Approximate values from a learned model (not calculations):

With ML-r²SCAN+U, we obtain for MgFeO(BO3) in Pnma, No. 62 a density of states effective mass of holes of 5.5 m_0.